- iseite (Mn2Mo3O8), temperature: 300: ML-r²SCAN κ_L (avg., isotopically pure, 300 K, r2SCAN-BTE) 10.9 W m-1 K-1
- Ir2Sb2ScV in I-42d, at T = 300 K: ML-r²SCAN lattice contribution to thermal conductivity in the isotopically pure limit 10.3 W m-1 K-1
- C10H10O2S2 in C2/c: ML-r²SCAN κ_L (avg., isotopically pure, 300 K, r2SCAN-BTE) 1.80 W m-1 K-1
- Ca2Sb2Sr in P-3m1, at T = 300 K: ML-r2SCAN+rVV10 lattice contribution to thermal conductivity in the isotopically pure limit 3.22 W m-1 K-1
- NOTa in P21/c, temperature: 300: ML-r²SCAN κ_L (avg., isotopically pure, 300 K, r2SCAN-BTE) 24.5 W m-1 K-1
- Li2MgS4Sn in I-42m, at T = 300 K: ML-r²SCAN lattice contribution to thermal conductivity in the isotopically pure limit 10.4 W m-1 K-1
- Ba2YNbO6 in Fm-3m, temperature: 300: ML-r²SCAN κ_L (avg., isotopically pure, 300 K, r2SCAN-BTE) 3.5 W m-1 K-1
- As3B4P in P-43m, temperature: 300: ML-r²SCAN κ_L (avg., isotopically pure, 300 K, r2SCAN-BTE) 323 W m-1 K-1